Approximate values: calculated results with some random noise added.

In approximate hybrid DFT (HSE06), the pair binding energy for Fermi energy at mid-gap (positive if bound) associated with Sn on Hf's site next to Y on Hf's site in monoclinic HfO2 (P21/c) is -0.08 eV.
Based on approximate r²SCAN+rVV10 with HSE06 band edges, the valence-band offset (MoSe$_2$ minus HfSe$_2$) for the 2D heterostructure HfSe$_2$/MoSe$_2$ (remark: this method failed a lab check: barrier for holes) is estimated at about 0.01 eV.
Using approximate DFT (r2SCAN), we find that the migration barrier along [0 1 0] for Pt migration by the vacancy mechanism in NiSi (Pnma, orthorhombic, on Ni's site, paired with a vacancy of Ni) is 2.13 eV.
Approximate hybrid DFT (HSE06) puts the (+/-) thermodynamic transition level below the conduction band edge for a substitutional fluorine impurity at the oxygen site (FO) in HfO$_2$ (hafnium oxide) (Pca2$_1$) at about 0.52 eV.
[approximate DFT (r2SCAN)] The upper bound for the barrier height of long-range 3-D migration for interstitial carbon (C$_{\mathrm{i}}$) diffusion in rutile tin dioxide (4+ charge state) is 2.04 eV.
System: Te in place of As at the interface of Al0.25Ga0.75As on GaAs(001) (1.56×10¹⁴ per cm²); functional: approximate hybrid DFT (HSE06); segregation energy E$_{seg}$ from the GaAs interior: about -0.1 eV.
The bulk-to-site segregation energy obtained with approximate r²SCAN (VASP, relaxed) for In for Si in plane 1 (site 1, with 3 Ti, 2 Ge and 1 Si as neighbours) at a contact of amorphous Ti0.62(Si,Ge)0.38 on Si0.5Ge0.5, sample 3 is about -1.0 eV.
Estimated ΔE for solute transfer (bulk InP → bulk In$_{0.5}$Ga$_{0.5}$As) for Zn incorporated on Ga or In sites at the In$_{0.5}$Ga$_{0.5}$As/InP(001) heterojunction interface (1.43·10¹⁴ at./cm²) (approximate hybrid DFT (HSE06)): about -0.34 eV.
The metastable (2+/+) thermodynamic transition level above the valence band edge for the tellurium-hydrogen pair (Te$_{\mathrm{As}}$–H$_{\mathrm{i}}$) in B3 aluminum arsenide (remark: Te_As–H_i(+2) is lower with its parts further apart), according to approximate hybrid DFT (HSE06), is 1.04 eV.
In this work, the valence-band offset (ZnSe minus Zn$_{0.375}$Cd$_{0.625}$S) for ZnSe/ZnCdS (37.5% Zn) on ZnSe(001) at the approximate HSE06 with spin–orbit coupling level is about 0.5 eV.
Note on a largely disordered NiY/a-ZrO$_2$ stack, interfacial oxygen 7 nm⁻² (remark: a learned potential made the glass): unrelaxed W$_{sep}$ with approximate DFT (r2SCAN) is about 4.03 J/m².
If you need the dopant segregation energy (interface minus Si bulk) for tin substituted for germanium or silicon at the interface of Si$_{0.75}$Ge$_{0.25}$ grown on Si(001) (1.69·10¹⁴ at./cm²) (remark: the alloy is an ordered stand-in), approximate hybrid DFT (HSE06) gives about 0.03 eV.
When C2/c SrGeO3(11-1) on P4/ncc Sr3SiO5(100) is treated with approximate r²SCAN+rVV10 with HSE06 band edges, the conduction-band offset (SrGeO$_3$ minus Sr$_3$SiO$_5$) is about -1.15 eV.
